| Formula | Space group | Method | Longitudinal sound speed [km/s] |
|---|---|---|---|
| PrYO4 | C2/c | ML-DFT-r2SCAN | 6.1 |